Surrogate-model predictions

Compound  Space group  Case  Method  Remark  Result
beta-Ga2O3  C2/m  Sn on Ga's site next to interstitial Cr  ML-HSE06 hybrid DFT  shallow levels aren't counted  E(+3/+2) - E$_{VBM}$ 2.38 eV
ZnS  F-43m  Cu migration by the interstitial mechanism, zinc-blende, charge 0  ML-predicted r2SCAN meta-GGA  -  migration barrier 0.4 eV
In$_{2}$O$_{3}$  Ia-3, #206  Mn hopping between interstitial positions, bixbyite, 4+ charge state  ML-predicted HSE06 hybrid DFT  -  migration barrier 1.3 eV
3C-SiC  F-43m, #216  V$_{\mathrm{Si}}$–F$_{\mathrm{i}}$ pair  ML-predicted HSE06 hybrid DFT  -  pair binding energy (energy released on pairing) for (V$_{\mathrm{Si}}$-F$_{\mathrm{i}}$)$^{0}$ from V$_{\mathrm{Si}}^{-1}$ + F$_{\mathrm{i}}^{+1}$ 4.09 eV